Ba5Sn2O9 (P42/mnm) by ML-r2SCAN → density 6.39 g/cm³
intermetallic Sc$_8$Fe$_2$Pt (C2/m) by ML-r2SCAN → least unscreened plasma energy over polarisations 1.36 eV
Zr$_4$Cd$_{15}$GaPtRh$_6$ (P3m1) by ML-r2SCAN → cohesive energy with spin-orbit coupling 3.28 eV/atom
As$_2$OF$_8$ (C2/c) by ML-r2SCAN+rVV10 → cohesive energy 3.53 eV/atom
Si$_{14}$H$_{16}$F$_2$O$_2$ (P$\bar{1}$) by ML-r2SCAN + SOC → r2SCAN gap with the coupling 2.64 eV
Rb$_{12}$Cl$_3$O$_4$F (P$\bar{4}$m2) by ML-r2SCAN+rVV10 and r2SCAN → strongest infrared line 214 cm-1
PbPd$_3$Al$_4$O$_{12}$F$_4$ (P1) by ML-r2SCAN+rVV10 → net magnetic moment 0.000 μB per atom
Al$_6$Zn$_3$Ni$_6$GeTe$_{20}$ (Pnma) by ML-r2SCAN+rVV10 shifted to the HSE06 gap → estimated onset above band gap 0.220 eV
magnesium rhodium germanide (MgRh$_2$Ge$_2$) (P$\bar{3}$m1) by ML-r2SCAN → rms Fermi velocity 6.69 ×10⁵ m/s
Ir$_5$Si$_6$Bi (I4mm) by ML-r2SCAN → interband ε2 (5 eV) 14.1
chromium strontium nitride (CrSr$_5$N$_6$) (C2/m) by ML-r2SCAN → elastic constant (C11) 133 GPa
intermetallic Ba$_2$PtAu$_2$ (C2/m) by ML-r2SCAN → interband ε2 (0.5 eV) 28.9
Ca$_4$CoSn$_4$Ir$_2$Rh (Pm) by ML-r2SCAN → least unscreened plasma energy over polarisations 1.95 eV
barium rhodium ruthenium hydride (Ba$_8$Rh$_3$RuH$_{16}$) (I$\bar{4}$) by ML-r2SCAN → bulk over shear modulus 2.13
intermetallic Ti$_3$Co$_5$ (Cmmm) by ML-r2SCAN → interband ε2 (0.75 eV) 33.9
copper cadmium oxide (Cu$_2$CdO$_3$) (Pmmn) by ML-r2SCAN+U+rVV10 → net magnetic moment 0.000 μB per atom
intermetallic Sr$_2$Au$_4$AlSn$_3$ (P2/c) by ML-r2SCAN → Poisson ratio 0.361
RbTl2NpF8 (I-4m2) by ML-r2SCAN → distance to the next valence band of its spin 0.125 eV
tetragonal Rb$_2$HgO$_2$(001)/orthorhombic perovskite BaTiO$_3$(100) interface by ML-r2SCAN+rVV10 with HSE06 band edges → conduction offset (film less substrate) -0.18 eV
intermetallic CrZnRhPd (Pmmm) by ML-r2SCAN → highest plasma frequency 4.07 eV
Sc4RuS8 (C2/m) by ML-r2SCAN → absorption of a small sphere in water (400 to 700 nm) 8.29 μm²/μm³
cubic KCl(110)/InSe(0001) (P$\bar{6}$m2) interface by ML-r2SCAN+rVV10 with HSE06 band edges → conduction offset (film less substrate) 3.86 eV
Au3PSe2S2 (Pmn21) by ML-r2SCAN → volume 23.7 Å³ per atom
CrSO$_4$ (Pnma) by ML-r2SCAN+U shifted to the HSE06 gap → onset of direct absorption at 1 per μm 4.24 eV